1. a-TaSiZrOx (Ta:Si:Zr = 75:14:11): ML-r²SCAN+rVV10 (remark: a learned potential made the glass) Young's modulus 89 GPa
2. C₁₃H₁₂ClN₃O₃ in Cc: ML-r²SCANh static permittivity 4.16
3. Pd₄S(110)/VB(111): ML-r²SCAN+rVV10 (remark: this method failed a lab check) work of separation 4.34 J/m²
4. CaRhGa2 in Cmcm: ML-r2SCAN plasma frequency 4.85 eV
5. Bi in Pm-3n, dilute Ru solute: ML-r2SCAN heat of solution from its element 1.87 eV
6. CdZnSiTe₄ in I4̄: ML-r²SCANh energy of formation -0.39 eV per atom
7. Ti₄TaOs₅(110) slab in P4/mmm: ML-r2SCAN work function 4.74 eV
8. β-Al₀.₅In₀.₂₅Ga₁.₂₅O₃/β-AlIn₀.₂₅Ga₀.₇₅O₃ heterojunction (substrate: β-Al₀.₅Ga₁.₅O₃(001)): an ML model of a dielectric-dependent hybrid + SOC (remark: this method failed a lab check) hole barrier from the first layer into the second 0.21 eV
9. TlZnP₃O₉ in Pbcm: ML-r2SCAN estimated band gap 5.06 eV
10. TlScHgSbP in P4/nmm, (100) surface: ML-r²SCAN+rVV10 work function 4.18 eV
11. SrLuGaSiO₆ in P2₁/c: ML-r²SCANh electronic permittivity 3.16
12. In₀.₇₅Al₀.₁₈₇₅Ga₀.₀₆₂₅As/In₀.₃₇₅Al₀.₆₂₅As₀.₆₈₇₅P₀.₃₁₂₅ heterojunction (substrate: InP(001)): ML-HSE06 + SOC (remark: this method failed a lab check) electron barrier from the first layer into the second 0.70 eV
13. Zn₅TeSe₂S₂ in Cm, pair of Zn_Te and Te_Zn antisite defects, charge: 0: ML-r2SCAN energy to exchange two nearby atoms 4.84 eV
14. Ba2NbS4 in I4/mmm: ML-r2SCAN estimated band gap 0.00 eV
15. TmSi₁₁Ge₆Pt in P1̄: ML-r2SCAN (remark: without LO-TO splitting) top optical phonon 457 cm⁻¹
16. BaNiAlTaO₆(110) slab in F4̄3m: ML-r2SCAN ionization potential 5.87 eV